formula & space group & system & theory & surface energy [J/m2] \\
\hline
Zr$_2$Mg$_3$S$_5$ & P6$_3$/mmc & (30-31) surface plane & ML-PBEsol & 1.17 \\
Al$_2$ZnPt$_4$La & R-3m & (10-14) surface plane & ML-r²SCAN & 1.30 \\
RbAg$_{2}$AsS$_{4}$(110) surface & No. 121 & - & ML-r²SCAN & 0.26 \\
SnSeS & P-3m1 & (01-14) surface plane & ML-r²SCAN & 0.28 \\
Mn$_2$TeSe$_2$ & Immm & (110) surface plane & ML-r²SCAN+rVV10 & 0.43 \\
W$_2$Ga$_6$SeS$_{12}$ & C2/m & (001) surface plane & ML-r²SCAN+rVV10 & 0.12 \\
Ba2AgGaN & P21/m & (100) surface & ML-r²SCAN & 0.40 \\
Y2Pt9In & P4/mmm & (110) surface & ML-r²SCAN & 1.77 \\
Mg$_2$LaGeN & Cmcm & (001) surface plane & ML-r²SCAN & 1.05 \\
Pd$_2$AgK$_2$ & Immm & (001) surface plane & ML-PBEsol & 0.29 \\
AgI & P6$_3$mc & (11-20) surface plane & ML-r²SCAN & 0.08 \\
Ta$_2$TiO$_7$ & Pnna & (001) surface plane & ML-r²SCAN+rVV10 & 1.03 \\
In$_2$Ba$_2$Se$_5$ & R-3 & (01-12) surface plane & ML-r²SCAN+rVV10 & 0.46 \\
Sc$_3$AlC$_4$ & Pm-3m & (110) surface plane & ML-r²SCAN & 1.35 \\
Ga5GeAs3Se3S & R32 & (31-42) surface & ML-r²SCAN & 0.54 \\
RuSi & Pm-3m & (100) surface plane & ML-r²SCAN & 2.01 \\